compound  symmetry  system  method  remark  result
triclinic CeHf2TiO8  P-1, triclinic  -  ML-HSE06  -  optical permittivity ε_opt 4.97
VIr/AlGaN2 (000-1) contact  -  -  ML-r2SCAN with HSE06 band edges  this method failed a lab check  ΦBn 1.55 eV
In0.875Ga0.125As/CdS on GaSb(001)  -  -  ML-HSE06 + spin-orbit coupling  this method failed a lab check  barrier height for electrons going from In0.875Ga0.125As to CdS 0.41 eV
rhombohedral CdInPSe  R3m, rhombohedral  phosphorus vacancy defect  ML-DD-RSH-CAM  further charges may be stable  ε(+1/0) − Ev 1.21 eV
tetragonal Cu4MnFeO6  P-4b2, tetragonal  -  ML-r2SCAN+U+rVV10  -  bulk modulus 127 GPa
tetragonal La2Al2Ge  P4/mbm, tetragonal  (2 0 1) slab  ML-r2SCAN  -  electron work function 3.35 eV
P4mm PbTiO3(210) on Pnma NiGe(001)  -  -  ML-r2SCAN+rVV10  this method failed a lab check  work of separation (WoS) 1.36 J/m2
NbBSi  Pnma  (112) surface  an ML model of the study of adsorption in HSE06 (starting from r2SCAN's structures)  -  energy of adsorption of CO from the Heyd–Scuseria–Ernzerhof (HSE06) functional -1.48 eV
amorphous Al57Zr19Hf17Lu7 oxide  -  -  ML-r2SCAN with HSE06's shift  a learned potential made the glass; this method failed a lab check  predicted band gap energy by the Tauc method 5.56 eV
triclinic Rb3GePSe7  P-1, triclinic  -  ML-r2SCAN+rVV10  -  predicted band gap 1.84 eV
amorphous Fe68As15P7Ta10  -  -  ML-r2SCAN  a learned potential made the glass; the modulus is about 15% above a fully relaxed glass's  elastic modulus (E) 128 GPa
CuZn (110) bonded to orthorhombic perovskite-structured LaScO3 (010)  -  -  ML-r2SCAN+rVV10  this method failed a lab check  interfacial cleavage energy 1.31 J/m2
BaCO3  R3m  -  ML-r2SCAN  without LO-TO splitting  highest optical phonon frequency at Γ 1410 cm⁻¹
PtS (110) covered by NiS (10-11)  -  -  ML-r2SCAN+rVV10  this method failed a lab check  work of separation (WoS) 1.23 J/m2
C4H20MnP2Al10Cl2  P-1  -  ML-r2SCAN+U+rVV10  without LO-TO splitting  highest optical phonon frequency at Γ 2649 cm⁻¹
AlInP2 (100) [zincblende (110)]/SrAu2O4 (110) heterojunction  -  -  ML-r2SCAN+rVV10 with HSE06 band edges  -  barrier height for holes going from AlInP2 to SrAu2O4 1.32 eV